formula & symmetry & theory & frequency of the most intense IR-active phonon [cm⁻¹] \\
\hline
C$_{15}$H$_{14}$O$_4$S & P$\bar{1}$, triclinic & ML-r2SCAN & 1753 \\
Sr$_2$Cr$_2$O$_7$ & P1, triclinic & ML-r2SCAN+U and HSE06 & 778 \\
Ag$_3$TaTe$_2$Se$_2$ & Cmm2, orthorhombic & ML-r2SCAN+rVV10 and r2SCAN & 249 \\
triclinic LiYAg₃Bi₃S₈ & #1 & ML-r2SCAN & 130 \\
Ca$_6$Zr$_2$Sn$_2$C$_4$O$_{13}$ & Fm$\bar{3}$m, cubic & ML-PBEsol+U & 1412 \\
NiGe(PO$_4$)$_2$ & P2$_1$/m, monoclinic & ML-r2SCAN+U and HSE06 & 976 \\
Sr$_3$GeSe$_4$ & Pmn2$_1$, orthorhombic & ML-r2SCAN+rVV10 and r2SCAN & 104 \\
ZnIn$_2$TeO$_3$ & P1, triclinic & ML-r2SCAN+rVV10 and r2SCAN & 445 \\
Sr$_2$ScAlO$_5$ & Ima2, orthorhombic & ML-r2SCAN & 460 \\
Ba$_2$SnWO$_6$ & R3, rhombohedral & ML-r2SCAN & 457 \\
LaWO$_4$F & P2$_1$/c, monoclinic & ML-r2SCAN and HSE06 & 764 \\
Sr2MoO5 & Pna21 & ML-r2SCAN & 519 \\
CaAgYSe$_3$ & P2$_1$/m, monoclinic & ML-r2SCAN & 151 \\
KCu(SO$_4$)F & C2/c, monoclinic & ML-r2SCAN and HSE06 & 1139 \\
FrYS$_2$ & P6$_3$/mmc, hexagonal & ML-r2SCAN+rVV10 and r2SCAN & 193 \\
Sr$_3$YUS$_6$ & R$\bar{3}$c, rhombohedral & ML-r2SCAN+rVV10 and HSE06 & 199 \\
Fe$_2$PtS$_5$ & C2/c, monoclinic & ML-r2SCAN+U and HSE06 & 327 \\
Ta$_9$O$_{21}$(PO$_4$) & I$\bar{4}$, tetragonal & ML-r2SCAN & 718 \\
AgAlSnSe$_4$ & I$\bar{4}$, tetragonal & ML-r2SCAN+rVV10 and r2SCAN & 346 \\
BaAl2S4 & Cccm & ML-r2SCAN & 398 \\
Mg2CdHgS4 & I-42m & ML-r2SCAN & 304 \\
C$_{12}$H$_{12}$N$_{10}$NiO$_4$S$_2$ & P$\bar{1}$, triclinic & ML-r2SCAN & 2591 \\
CoMnTeO$_6$ & P4$_2$nm, tetragonal & ML-r2SCAN+U and HSE06 & 547 \\
tetragonal Zn₇TeAu₁₄Se₃S₂₈ & #88 & ML-r2SCAN & 282 \\